Estimated by a model fitted to DFT

{"compound": "Pnma PdSi(011) on P4/mbm Hf3Ge2(100)", "method": "ML-estimated r2SCAN+rVV10", "work of separation [J/m²]": 3.1}